| Formula | Space group | System | Functional | Defect formation energy [eV] |
|---|---|---|---|---|
| MnSc4Se7 | Cm | neutral missing selenium atom (VSe), Se-rich | ML-r2SCAN+rVV10 | 3.40 |
| Li6Mn2ZnSi3Te8S4 | P212121 | neutral missing zinc atom (VZn), Zn-rich | ML-r2SCAN meta-GGA | 2.55 |